Learned estimates of DFT results.

With ML-r2SCAN, we obtain for Cd4RhSe2S (space group P2/m) a ρ_0λ along the best axis of 21.6 ×10⁻¹⁶ Ω m². With ML-r2SCAN, we obtain for NbFe2Ir (space group P4/mmm) a ρ_0λ along the best axis of 8.9 ×10⁻¹⁶ Ω m². With ML-r2SCAN, we obtain for LaScZn4 (space group P6/mmm) a ρ_0λ along the best axis of 13.8 ×10⁻¹⁶ Ω m². Calculations on Ba3Sn4Al2 (space group C2/m) with ML-r2SCAN yield a ρ_0λ along the best axis of 79 ×10⁻¹⁶ Ω m². With ML-r2SCAN, we obtain for Ca3AgSi2 (space group Pmc21) a ρ_0λ along the best axis of 19.2 ×10⁻¹⁶ Ω m². With ML-r2SCAN, we obtain for La2V3RhSi4 (space group P4mm) a ρ_0λ along the best axis of 29.5 ×10⁻¹⁶ Ω m². With ML-r2SCAN, we obtain for Ba2Mn2In3Ge (space group I4/mmm) a ρ_0λ along the best axis of 26.0 ×10⁻¹⁶ Ω m². Calculations on SrRh4W8 (space group I4/mmm) with ML-r2SCAN yield a ρ_0λ along the best axis of 11.2 ×10⁻¹⁶ Ω m². Calculations on Ti2CuS4 (space group C2/m) with ML-r2SCAN yield a ρ_0λ along the best axis of 18.0 ×10⁻¹⁶ Ω m². With ML-r2SCAN, we obtain for Mg2Cu5GaP2 (space group P4/mbm) a ρ_0λ along the best axis of 12.2 ×10⁻¹⁶ Ω m². With ML-r2SCAN, we obtain for Y2MgIr (space group Pnma) a ρ_0λ along the best axis of 24.7 ×10⁻¹⁶ Ω m². Calculations on BaAg2GaSn (space group P4/nmm) with ML-r2SCAN yield a ρ_0λ along the best axis of 13.4 ×10⁻¹⁶ Ω m². Calculations on MnP2Pd16W3 (space group R3) with ML-r2SCAN yield a ρ_0λ along the best axis of 24.1 ×10⁻¹⁶ Ω m². With ML-r2SCAN, we obtain for Ca2Mn2Si2C (space group C2/m) a ρ_0λ along the best axis of 31.2 ×10⁻¹⁶ Ω m². With ML-r2SCAN, we obtain for Ca2Eu2Al3Ga3Au4 (space group P-4m2) a ρ_0λ along the best axis of 15.3 ×10⁻¹⁶ Ω m². With ML-r2SCAN, we obtain for BaNiSrSb2 (space group I-4m2) a ρ_0λ along the best axis of 22.2 ×10⁻¹⁶ Ω m². Calculations on Ti2V3N5 (space group C2/m) with ML-r2SCAN yield a ρ_0λ along the best axis of 21.4 ×10⁻¹⁶ Ω m². Calculations on Pt2Al2Ga (space group P-3m1) with ML-r2SCAN yield a ρ_0λ along the best axis of 13.8 ×10⁻¹⁶ Ω m². With ML-r2SCAN+rVV10, we obtain for KCuHfTe3 (space group Cmcm) a ρ_0λ along the best axis of 348 ×10⁻¹⁶ Ω m². Calculations on Ti4NiSi3 (space group Cmmm) with ML-r2SCAN+rVV10 yield a ρ_0λ along the best axis of 13.3 ×10⁻¹⁶ Ω m². Calculations on Ca2Pt4InGa3 (space group P-4m2) with ML-r2SCAN yield a ρ_0λ along the best axis of 14.3 ×10⁻¹⁶ Ω m². Calculations on MnNiPt (space group Amm2) with ML-r2SCAN yield a ρ_0λ along the best axis of 11.0 ×10⁻¹⁶ Ω m². With ML-r2SCAN, we obtain for Ta12Si5Tc6Ge9 (space group I4/mmm) a ρ_0λ along the best axis of 20.2 ×10⁻¹⁶ Ω m². Calculations on Pt2Ga (space group P21/c) with ML-r2SCAN yield a ρ_0λ along the best axis of 21.5 ×10⁻¹⁶ Ω m². Calculations on Sc3GaCu2Mo4 (space group Pnma) with ML-r2SCAN yield a ρ_0λ along the best axis of 13.6 ×10⁻¹⁶ Ω m². Calculations on N4Co3Mo4 (space group P-6m2) with ML-r2SCAN yield a ρ_0λ along the best axis of 15.8 ×10⁻¹⁶ Ω m². With ML-r2SCAN, we obtain for Ca2Zr4SbSn3 (space group P-4m2) a ρ_0λ along the best axis of 24.5 ×10⁻¹⁶ Ω m². Calculations on Co3ZnTe8 (space group C2/m) with ML-r2SCAN+rVV10 yield a ρ_0λ along the best axis of 14.8 ×10⁻¹⁶ Ω m². Calculations on CaNiPN (space group P4/nmm) with ML-r2SCAN yield a ρ_0λ along the best axis of 14.6 ×10⁻¹⁶ Ω m². With ML-r2SCAN, we obtain for SrAgZn5 (space group P4/mmm) a ρ_0λ along the best axis of 11.2 ×10⁻¹⁶ Ω m². Calculations on Zn2Fe7TePd5 (space group Cm) with ML-r2SCAN yield a ρ_0λ along the best axis of 13.2 ×10⁻¹⁶ Ω m². With ML-r2SCAN, we obtain for InGe (space group Cmc21) a ρ_0λ along the best axis of 12.1 ×10⁻¹⁶ Ω m².